These calculated values have been blurred a little, so none is exact.

Approximate r2SCAN with HSE06 band edges puts the electron barrier height for the LaGe/InAs(001) interface (remark: this method failed its lab check) at about -0.7 eV.
According to approximate r2SCAN meta-GGA, the highest transition state energy for dopant hopping for vacancy-assisted diffusion of substitutional Si on Ge sites in germanium (Fd-3m, diamond-cubic, doubly negative, unpaired electrons: 2) (remark: The lowest form has the vacancy as far from the guest as the definition allows, so they may repel, and be kept together only by the definition; At the lowest form or the saddle a carrier is only weakly bound, and spreads over much of the supercell; If the spin changes on the way, to 0 unpaired electrons, the barrier in r2SCAN could be as low as 0.39 eV; If the spin changes on the way, to 0 unpaired electrons, the barrier in HSE06 could be as low as 0.41 eV) equals 0.08 eV.
In the approximate HSE06 hybrid DFT description of Li on Al's site next to O on N's site in wurtzite AlN (P63mc), the transition level ε(-/0) measured from the VBM is about 1.2 eV.
The short answer is that the approximate HSE06 with spin–orbit coupling valence-band edge of Ge above that of Si₀.₄₆₈₇₅Ge₀.₄₀₆₂₅Sn₀.₁₂₅ for the Ge/Si₀.₄₆₈₇₅Ge₀.₄₀₆₂₅Sn₀.₁₂₅ interface, pseudomorphic on Ge(001) is about 0.10 eV.
According to approximate r2SCAN meta-GGA, the transfer energy from bulk Si to bulk Ge for interstitial H at the Ge/Si(111) interface (1.95×10¹⁴ atoms/cm²) equals -0.04 eV.
The predicted change in electron Schottky barrier height for substitutional B on Si site 3 (3 Co and 2 Si neighbors) in layer 1 of the a-Co₀.₅₀Si₀.₅₀/Si interface (sample 4), using approximate r2SCAN (VASP, unrelaxed, k points: 2, spin: False), is 0.0 eV.
